Estimates for ideal, clean interfaces

compound, theory, remark, W_sep [J/m^2]
Fm-3m TaN(100) on P-3m1 Li2CeN2(0001), estimated r2SCAN+rVV10, this method failed a lab check: work of separation, 1.3
P63/mmc gallium selenide (0001) deposited on I4/mmm Ca4Bi2O(001), estimated r2SCAN+rVV10, -, 0.3
Fm-3m platinum(110) deposited on P63/mmc hafnium(0001), estimated r2SCAN+rVV10, -, 6.6
Cmc21 barium zinc fluoride (010) deposited on P-4m2 AlInAs2(100) [zincblende (110)], estimated r2SCAN+rVV10, -, 0.9
Pbcn ditungsten carbide (010) deposited on Pm-3m ZrRu(111), estimated r2SCAN+rVV10, -, 5
zinc(0001) on top of α-silicon nitride-type silicon nitride (10−10), estimated r2SCAN+rVV10, this method failed its lab check, 1.7
Pmmn Ag3Sn(001) deposited on P42/mnm ruthenium dioxide (110), estimated r2SCAN+rVV10, -, 1.5
silver(111) on top of cadmium fluoride (110), estimated r2SCAN+rVV10, this method failed a lab check: a work of adhesion's change between two substrates, 0.9